| formula | symmetry | theory | remark | result |
|---|---|---|---|---|
| AlScN2 | Pna2_1, orthorhombic | ML-r2SCAN+rVV10 | - | average electron effective mass 1.88 m_0 |
| sulphur trioxide | P31m, trigonal | ML-DFT-r2SCAN | - | r2SCAN high-frequency relative permittivity 2.30 |
| ML InSe/PtTe interface | - | ML-r2SCAN+rVV10 | - | W_ad (unrelaxed) 0.31 J m-2 |
| amorphous Mg75Fe25 | - | ML-DFT-r2SCAN | a learned potential made the glass; the modulus is about 15% above a fully relaxed glass's | Young's modulus E 51.0 GPa |